## bilayer Sr2CuO2Br2
ML-r2SCAN+rVV10 results
remark: this method failed a lab check
separation energy per unit area: 0.297 J/m²

## nickel iron indium phosphide (NiFe4In2P) (space group I4/mcm, no. 140), neutral P monovacancy (V_P), P-rich chemical potentials
ML-DFT-r2SCAN results
defect formation enthalpy ΔHf: 2.35 eV

## intermetallic MoZn15 (space group P-6m2, no. 187), Zn vacancy diffusion, path: the easiest
ML-r2SCAN on a learned potential's paths results
E_mig: 0.38 eV

## amorphous In0.6Mg0.4O1.3/GaN
ML-r2SCAN with hybrid band edges results
remark: a learned potential made the glass; this method failed a lab check
electron barrier height: -1.17 eV

## C7H3FO4Zn (space group Pna21)
ML-r2SCAN+rVV10 results
modulus of elasticity in shear: 9.0 GPa

## V2Ag6GeAu2 (space group P3m1, no. 156)
ML-DFT-r2SCAN results
estimated VBM–CBM gap: 0.00 eV

## titanium copper nitride (Ti4Cu2N) (space group Fd-3m, no. 227)
ML-DFT-r2SCAN results
intrinsic resistivity at 300 K: 130 micro-ohm cm

## GaSb0.9375As0.0625/AlSb0.6875As0.3125, (001) orientation, at the in-plane lattice constant of In0.1875Al0.8125As0.8125Sb0.1875
ML-HSE06 with spin–orbit coupling results
remark: this method failed a lab check
valence-band edge of the first layer above that of the second layer: 0.68 eV

## RuSeS (space group P-6m2, no. 187), Cl dopant on a Se site (Cl_Se)
ML-DFT-HSE06 results
remark: further charges may be stable
(0/+) defect level above the top of the valence band: 1.09 eV

## lithium lanthanum niobium oxide (LiLa2NbO6) (space group P2_1/c, no. 14), neutral O monovacancy (V_O), O-rich chemical potentials
ML-DFT-r2SCAN results
defect formation enthalpy ΔHf: 6.54 eV

## PrCu2Al2 (space group P4/nmm)
ML-DFT-r2SCAN results
bulk modulus: 95 GPa

## amorphous SiO2/HfO2 with a mixed-oxide dipole layer (50% C, 50% Ge)
ML-DFT-r2SCAN results
remark: a learned potential made the glass; this method failed a lab check; the HfO2 is largely crystalline
gate threshold voltage shift: -0.340 V

## amorphous Si0.51Ge0.28Y0.21Ox
ML-r2SCAN+rVV10 results
remark: a learned potential made the glass
Young's modulus of elasticity: 70 GPa

## thorium hafnium zirconium oxide (ThHf6ZrO16) (space group I-4c2, no. 120)
ML-DFT-HSE06 results
electronic part of the relative permittivity (εel): 4.42

## yttrium niobium oxide (YNbO4) (space group C2/c, no. 15), (110) face, from the bulk band edges
ML-DFT-r2SCAN results
valence band maximum below the vacuum level: 5.65 eV

## ZnAgAs (space group F-43m), (110) surface
ML-DFT-r2SCAN results
work function: 4.66 eV

## barium yttrium nickel sulfide (Ba5Y8Ni4S21) (space group I4/m, no. 87)
ML-r2SCAN+U results
mh*: 4.1 m_0

## Mn2NiGeO6 (space group P2_1/c, no. 14)
ML-DFT-HSE06 results
estimated VBM–CBM gap: 2.51 eV

## film of Ti3Tl on amorphous ZrO2
ML-DFT-r2SCAN results
remark: a learned potential made the glass
unrelaxed W_sep: 2.99 J/m²

## amorphous SiO2/HfO2 with a mixed-oxide dipole layer (50% La, 50% Ra)
ML-DFT-r2SCAN results
remark: a learned potential made the glass; this method failed a lab check; the HfO2 is largely crystalline
gate threshold voltage shift: -0.917 V

## ML antimonene in contact with AuIn2(111)
ML-r2SCAN+rVV10 with HSE06 band edges results
remark: this method failed a lab check
electron barrier height: 0.73 eV

## Sc4Cu2C3O6 (space group P4122)
ML-DFT-r2SCAN results
E_form: -2.18 eV atom⁻¹

## SrSnO3/Ba0.5Sr0.5Zr0.75Hf0.25O3 on PrScO3(001)
an ML model of a dielectric-dependent hybrid with spin–orbit coupling results
remark: this method failed a lab check
valence-band edge of the first layer above that of the second layer: -0.17 eV

## intermetallic PdAuGa4 (space group I4_1/amd, no. 141)
ML-DFT-r2SCAN results
modulus of elasticity in shear: 23.2 GPa

## Mg2ZnBN3 (space group P6_3/mmc, no. 194), interstitial Cu atom (Cu_i)
ML-r2SCAN with HSE06 band edges results
remark: further charges may be stable
(0/+) defect level above the top of the valence band: 2.04 eV

## YTe in contact with InAlP2(110)
ML-DFT-r2SCAN results
interfacial energy: -0.14 J/m²

## cubic BP(110) covered by rhombohedral Cs2O(0001)
ML-r2SCAN+rVV10 results
remark: this method failed a lab check
work of separation per unit area: 0.52 J/m²

## Na solute in Ir at 800 K
ML-DFT-r2SCAN results
Gibbs free energy of grain boundary segregation: -0.90 eV

## orthorhombic Cr3C2(101)/cubic CdS(100) interface, fit 2
ML-r2SCAN+rVV10 with HSE06 band edges results
remark: this method failed a lab check
electron barrier height: 0.43 eV

## tetragonal AlInAs2(112) [zincblende (110)] covered by CrB-type TaB(001)
ML-r2SCAN+rVV10 results
remark: this method failed a lab check
work of separation per unit area: 2.22 J/m²

## cesium iridium chloride (Cs2IrCl6) (space group Fm-3m, no. 225), (211) face
ML-r2SCAN+rVV10 results
surface energy γ: 0.22 J/m²

## La2Pd2P (space group I41/amd)
ML-DFT-r2SCAN results
E_form: -1.14 eV atom⁻¹